# Properties predicted by machine learning for materials that may not exist (not calculations)

ML-DFT (r2SCAN) run on BeSiN2 (Pna21), Be and Si on each other's sites, charge: 0 finished: energy to exchange two nearby atoms = 1.87 eV
ML-r2SCAN+rVV10 run on Zr5Bi3 (P63/mcm), Bi_Zr–Zr_Bi double antisite, charge: 0 finished: energy to exchange two nearby atoms = 2.73 eV
ML-DFT (r2SCAN) run on Pb3TiO8 (Cmm2), Pb and Ti on each other's sites, charge: 0 finished: energy to exchange two nearby atoms = 0.02 eV
ML-DFT (r2SCAN) run on La5Ru2 (C2/c), Ru_La–La_Ru double antisite, charge: 0 finished: energy to exchange two nearby atoms = 3.95 eV
ML-DFT (r2SCAN) run on Y3Al5O12 (Ia-3d), Al and Y on each other's sites, charge: 0 finished: energy to exchange two nearby atoms = 3.56 eV
ML-DFT (r2SCAN) run on Li2Co3NbO8 (P4332), Nb and Co on each other's sites, charge: 0 finished: energy to exchange two nearby atoms = 1.57 eV
ML-DFT (r2SCAN) run on YAl2 (Fd-3m), Al and Y on each other's sites, charge: 0 finished: energy to exchange two nearby atoms = 3.35 eV
ML-DFT (r2SCAN) run on ZrIrP (Pnma), Ir_P–P_Ir double antisite, charge: 0 finished: energy to exchange two nearby atoms = 3.45 eV
ML-DFT (r2SCAN) run on PrMg2 (P6/mmm), Mg_Pr–Pr_Mg double antisite, charge: 0 finished: energy to exchange two nearby atoms = 0.88 eV
ML-DFT (r2SCAN) run on Mg3Pd2PtZn3 (P-62m), Pt_Pd–Pd_Pt double antisite, charge: 0 finished: energy to exchange two nearby atoms = 0.00 eV
ML-DFT (r2SCAN) run on Zr3VN4 (Pm-3m), paired Zr-on-V and V-on-Zr antisites, charge: 0 finished: energy to exchange two nearby atoms = 0.28 eV
ML-DFT (r2SCAN) run on HgZn2Te3 (Fdd2), Hg_Zn–Zn_Hg double antisite, charge: 0 finished: energy to exchange two nearby atoms = 0.03 eV